Neural-network predictions

Compound; Space group; System; Method; Remark; Result
Sr3MoN4; C2/c; -; ML-DFT-HSE06; -; optical permittivity ε_opt 4.73
InAlSb (In content 6.25%)/AlGaSb (Al content 75%) heterostructure, strained to In0.125Al0.875Sb (001); -; -; ML-HSE06 + SOC; this method failed a lab check; valence band step from Al0.75Ga0.25Sb to In0.0625Al0.9375Sb -0.11 eV
amorphous Ge0.5Nb0.5O1.93N0.21 gate dielectric on GaN; -; -; ML-r2SCAN with hybrid band edges; "a learned potential made the glass; this method failed a lab check"; conduction band offset (Ge0.5Nb0.5O1.93N0.21 relative to GaN) 0.97 eV
MgZnSeS; R3m; Li on Mg's site; ML-r2SCAN with HSE06 band edges; further charges may be stable; (0/1-) level relative to the valence band maximum 0.53 eV
Pnma PtSi(101)/Pnnm In4Se3(010); -; -; ML-r2SCAN+rVV10 with HSE06 band edges; this method failed a lab check; n-type Schottky barrier height 0.27 eV
amorphous Si59Mg41 oxynitride with 28% N; -; -; ML-DFT-r2SCAN; a learned potential made the glass; estimated E_gap (incl. tail states) 3.39 eV
Al0.625Ga0.375As/ZnS0.625Se0.0625Te0.3125 on InP(001); -; -; ML-HSE06 + SOC; this method failed a lab check; valence band step from ZnS0.625Se0.0625Te0.3125 to Al0.625Ga0.375As 0.27 eV
interface between Ni2B and H-terminated diamond(111); -; -; ML-r2SCAN with HSE06 band edges; this method failed a lab check; n-type Schottky barrier height 4.68 eV